Estimates, from a fitted model

# ML-estimated band gap [electron-volts]; ML-estimated Debye temperature [K]
Cs2SeI2Br4 | 1.76 115
Pr1.69Sb0.31O1.26S1.74 | 2.35 298
Tl6TeI4 | 1.77 97.4
Cs2NbAgO4 | 3.54 175
Zn0.9Cd0.1S | 3.39 325
Ba2Sr2B4O10 (P21/c) | 5.39 338
In4Ba5S7O4 | 2.81 229
GdN3O9 | 5.06 274
LiLaGeSe4 | 2.19 214
Na5Co2Se5 | 1.50 205
Si0.96B0.04 | 0.98 598
Cs0.95Na0.05LaO2 (R-3m) | 4.59 264
K3SbO | 1.09 210
In0.04Ga0.96Sb | 0.66 266
In3SiCs3Se8 | 2.42 138
Li0.12Rb0.88Ag2PS4 | 2.95 216
Ge3P4 | 1.15 371
NaYbCdS3 | 2.65 238
SrBAsS5 | 2.76 264
Rb6SeI4 | 3.51 120
Rb2PtN2 | 1.18 183
Zn0.8Ca0.2O | 3.50 398
Ta0.1Ti0.9S3 | 0.92 314
Gd4AlSbO9 | 4.40 380
O13RbSi5Ta | 5.75 456
Cs4Sb4Sn0.5Ge0.5Se12 | 1.39 138
Ag6Cr3W5O27 | 2.19 244
Bi3Ti2BrO11 | 2.99 289
OP1.92Sb0.08Si2 | 2.06 418
Al2Zn0.92Mn0.08S4 | 3.44 425
Cs4Cd3Sb2P8S20 | 2.64 185
CsMn0.02Sc0.98Se2O6 | 4.52 270